Provenance: each value below was estimated by a machine-learned model emulating the named method, and none was calculated or measured. Some random noise has been added.

For Pt(111) bonded to LiNbO3(11-20) (lithium niobate structure) with F at 12.2 atoms per nm² in between (remark: this method failed a lab check: a work of adhesion's change between two substrates), we find the estimated r2SCAN+rVV10 impurity-modified work of separation to be 1.53 J/m2.
At the estimated r2SCAN+rVV10 level, the work of separation (relaxed separated slabs minus the joined interface, per unit area, with the impurity on its preferred side) for the Pd(111)/CrB-type VB(111) interface with O at a dose of 1.0e15 cm^-2 (remark: this method has passed no lab check, and failed one on pairs that react) is 0.90 J/m².
For CuZn(110) on HfO2(111) (baddeleyite structure) with 10.3 atoms/nm² of H between them (remark: this method failed a lab check: a work of adhesion's change between two substrates), the estimated r2SCAN+rVV10 relaxed interfacial work of separation is about 1.08 J/m².
Modelling ZrO2(111) (baddeleyite structure) covered first with 6.7e14 B atoms per square centimetre and then with In(101) (remark: this method failed a lab check: a work of adhesion's change between two substrates) with estimated r2SCAN+rVV10, one finds that the relaxed work of separation (cost per unit area of detaching the film, with the impurity on the more favourable face) is 0.7 J/m2.
Estimated r2SCAN+rVV10 relaxed separation energy per unit area for a layer of Pt(111) on a substrate of rutile-type GeO2(110) with 12.6 atoms/nm² of B sandwiched between them (remark: this method failed a lab check: a work of adhesion's change between two substrates): about 1.66 J/m2.
Checked the estimated r2SCAN relaxed separation energy per unit area for the Cr(110)/TiN(110) (rock salt structure) interface with B at 2.6 atoms per nm² (remark: not checked against measurements) and got 4.15 J/m².
Checked the estimated r2SCAN+rVV10 interfacial work of separation for the Ti(0001)/bismite-type Bi2O3(-101) interface with H at a coverage of 0.27 ML (remark: this method failed a lab check: a work of adhesion's change between two substrates) and got about 4.7 J/m².
